Surrogate-model predictions

Formula & Space group & Case & Functional & Migration barrier [eV] \\
\hline
ZnTe & F-43m & Sc migration by the interstitial mechanism, zinc-blende, charge +1 & estimated HSE & 0.96 \\
zincblende AsB & - & boron-vacancy-assisted migration of boron-site beryllium, +2 charge state & surrogate HSE & 3.18 \\
cuprite Cu$_2$O & - & Ru$_{i}$ migration, +2 charge state & ML-estimated HSE & 1.02 \\
zincblende SeZn & - & Pt$_{i}$ migration, neutral & ML-HSE & 0.68 \\
hexagonal La$_2$O$_3$ & - & Te$_{i}$ migration, +2 charge state & estimated r²SCAN & 1.21 \\
bulk 2H-S$_2$W & - & Ca$_{i}$ migration, +2 charge state & ML-r²SCAN & 1.4 \\
GeO2 & P42/mnm & Mn migration by the interstitial mechanism, rutile, charge +4 & surrogate HSE & 1.36 \\
rhombohedral LiO$_3$Ta & - & Na$_{i}$ migration, +1 charge state & estimated r²SCAN & 1.59 \\
wurtzite BeO & - & Ge$_{i}$ migration, neutral & ML-r²SCAN & 0.87 \\
zincblende AsGa & - & C$_{i}$ migration, -2 charge state & ML-r²SCAN & 0.97 \\
TaC & Fm-3m & Ni migration by the vacancy mechanism, rock-salt, on C's site, paired with a vacancy of C & ML-estimated r²SCAN & 3.92 \\
tetragonal O$_2$Zr & - & As$_{i}$ migration, +5 charge state & ML-r²SCAN & 2.66 \\
bixbyite O$_3$Y$_2$ & - & yttrium-vacancy-assisted migration of yttrium-site nickel, -2 charge state & ML-HSE & 2.56 \\
rocksalt NZr & - & zirconium-vacancy-assisted migration of zirconium-site sulfur & estimated r²SCAN & 2.95 \\
tetragonal OSn & - & Pd$_{i}$ migration, neutral & estimated r²SCAN & 0.62 \\
fcc Pt & - & platinum-vacancy-assisted migration of platinum-site yttrium & estimated r²SCAN & 1.85 \\
wurtzite GaN & - & Co$_{i}$ migration, neutral & ML-HSE & 0.7 \\
zincblende AlAs & - & Sb$_{i}$ migration, +1 charge state & surrogate r²SCAN & 1.11 \\
Al2O3 & R-3c & Zn migration by the interstitial mechanism, corundum, charge 0 & ML-estimated HSE & 1.4 \\
rutile O$_2$Ti & - & titanium-vacancy-assisted migration of titanium-site phosphorus, -3 charge state & ML-estimated HSE & 1.97 \\
bixbyite O$_3$Sc$_2$ & - & N$_{i}$ migration, -1 charge state & ML-estimated r²SCAN & 1.45 \\
rocksalt MgO & - & magnesium-vacancy-assisted migration of magnesium-site potassium, -3 charge state & ML-HSE & 2.34 \\
bixbyite In$_2$O$_3$ & - & Ti$_{i}$ migration, +2 charge state & estimated HSE & 1.66 \\
rhombohedral AlLaO$_3$ & - & Cr$_{i}$ migration, +3 charge state & surrogate r²SCAN & 2.1 \\
wurtzite OZn & - & S$_{i}$ migration, -2 charge state & surrogate r²SCAN & 0.95 \\
3C-CSi & - & carbon-vacancy-assisted migration of carbon-site nickel, neutral & estimated r²SCAN & 5.04 \\
diamond-cubic Si & - & silicon-vacancy-assisted migration of silicon-site fluorine, -1 charge state & surrogate r²SCAN & 1.87 \\
monoclinic HfO$_2$ & - & Ti$_{i}$ migration, +3 charge state & surrogate r²SCAN & 2.59 \\
YOF & R-3m & N migration by the interstitial mechanism, rhombohedral, charge -1 & ML-HSE & 1.52 \\
zincblende CdTe & - & cadmium-vacancy-assisted migration of cadmium-site calcium, -2 charge state & estimated HSE & 1.27 \\
C & Fd-3m & Li migration by the vacancy mechanism, diamond-cubic, on C's site, paired with a vacancy of C, charge +1 & ML-predicted HSE & 6.85 \\
Si3N4 & P63/m & Cr migration by the interstitial mechanism, β-phase, charge 0 & ML-predicted r²SCAN & 0.42 \\